Estimates, from a fitted model

For each compound: ML-estimated elastic constant C11 [gigapascals]; ML-estimated volume per atom [Å³ per atom]; ML-estimated shear modulus [GPa]
CI3: 11.5 36.1 5.4
MnTe0.25S0.75: 76 22.7 18.4
lead zinc niobate: 159 13.55 49.0
BAu2: 189 14.01 33.1
SiH4: 6.1 13.79 3.09
Er4Ce7Sb6: 100 30.0 31.2
ZrGe3: 188 17.95 75
V1.36Fe0.64: 331 12.60 95